Predictions of a model fitted to DFT for known or invented materials.

[ML-r²SCAN+rVV10] a-(BaO)0.598(ZrO2)0.315(Al2O3)0.087 (remark: a learned potential made the glass): mass density = 5.1 g cm⁻³
[ML-r²SCAN] a-Fe54Ta21P25 (at.%) (remark: a learned potential made the glass): mass density = 9.7 g cm⁻³
[ML-r²SCAN+rVV10] a-(Bi2O3)0.538(La2O3)0.171(TiO2)0.291 (remark: a learned potential made the glass): mass density = 7.4 g cm⁻³
[ML-r²SCAN+rVV10] amorphous Ir78Sr22 oxide (remark: a learned potential made the glass): mass density = 7.8 g cm⁻³
[ML-r²SCAN+rVV10] amorphous Al38Sn37Ga25 oxide (remark: a learned potential made the glass): mass density = 5.2 g cm⁻³
[ML-r²SCAN+rVV10] a-B2O3 (remark: a learned potential made the glass): mass density = 2.0 g cm⁻³
[ML-r²SCAN+rVV10] amorphous Si79Ga21 oxide (remark: a learned potential made the glass): mass density = 2.6 g cm⁻³
[ML-r²SCAN] a-Fe64Hf24Co12 (at.%) (remark: a learned potential made the glass): mass density = 10.2 g cm⁻³
[ML-r²SCAN+rVV10] a-Zr0.51Sr0.3Al0.13La0.06O0.84N0.51 (remark: a learned potential made the glass): mass density = 4.9 g cm⁻³
[ML-r²SCAN+rVV10] a-(Al2O3)0.325(MgO)0.503(ZrO2)0.132(SiO2)0.04 (remark: a learned potential made the glass): mass density = 3.3 g cm⁻³
[ML-r²SCAN+rVV10] a-Si0.91Zr0.09O0.55N0.97 (remark: a learned potential made the glass): mass density = 3.1 g cm⁻³
[ML-r²SCAN+rVV10] amorphous Si64Al29Y7 oxide (remark: a learned potential made the glass): mass density = 2.6 g cm⁻³